# Neural-network predictions for real and hypothetical materials (not calculations)

We ran ML-r²SCAN shifted to the HSE06 gap with spin–orbit coupling on triclinic Lu₃Pb₃I₅Cl₁₀ (P-1, No. 2) and found that its birefringence at 589 nm is 0.16.
We ran ML-r²SCAN+rVV10 shifted to the HSE06 gap on triclinic Na₄MoSe₅ (P1, No. 1) and found that its birefringence at 589 nm is 0.6.
When LaI2Cl (P21/m) is calculated with ML-r²SCAN+rVV10 shifted to the HSE06 gap, the birefringence at 589 nm is 0.10.
When orthorhombic C₈Ag₆N₂O₄ (C222₁, No. 20) is calculated with ML-r²SCAN+rVV10 shifted to the HSE06 gap, the birefringence at 589 nm is 0.3.
When rhombohedral ordered Rb₀.₅K₀.₅Br (R-3m, No. 166) is calculated with ML-r²SCAN+rVV10 shifted to the HSE06 gap, the birefringence at 589 nm is 0.0019.
When LiCsSn2P2 (Pna21) is calculated with ML-r²SCAN+rVV10 shifted to the HSE06 gap, the birefringence at 589 nm is 0.5.
We ran ML-r²SCAN shifted to the HSE06 gap on monoclinic LiSc₂CdP₃O₁₁ (P2₁/c, No. 14) and found that its birefringence at 589 nm is 0.03.
When rhombohedral NaTbS₂ (R-3m, No. 166) is calculated with ML-r²SCAN+rVV10 shifted to the HSE06 gap, the birefringence at 589 nm is 0.15.
When Na4Ta2TeO10 (Pnma) is calculated with ML-r²SCAN shifted to the HSE06 gap, the birefringence at 589 nm is 0.021.
When HgIn2VF6 (R-3m) is calculated with ML-r²SCAN+U shifted to the HSE06 gap, the birefringence at 589 nm is 0.24.
We ran ML-r²SCAN+rVV10 shifted to the HSE06 gap on rhombohedral AlGa₂Ir₃Se₉ (R3m, No. 160) and found that its birefringence at 589 nm is 0.18.
When monoclinic C₁₄H₈MnN₈ (C2/c, No. 15) is calculated with ML-r²SCAN+rVV10 shifted to the HSE06 gap, the birefringence at 589 nm is 0.4.
We ran ML-r²SCAN+rVV10 shifted to the HSE06 gap on hexagonal Ir₃NS₃ (P6₃/m, No. 176) and found that its birefringence at 589 nm is 0.7.
When tetragonal BaMgPF (P4/nmm, No. 129) is calculated with an ML model of an independent-particle absorption spectrum (r²SCAN+rVV10, shifted to HSE06's gap), the birefringence at 589 nm is 0.13.
When orthorhombic Li₅NIBr (Imm2, No. 44) is calculated with ML-r²SCAN shifted to the HSE06 gap, the birefringence at 589 nm is 0.022.
We ran ML-r²SCAN+U shifted to the HSE06 gap on Mn7GeO12 (I41/acd) and found that its birefringence at 589 nm is 0.19.